At the ML-r²SCAN+rVV10 level, VO(AsO4) (#85) shows a hole effective mass of 3.4 m0.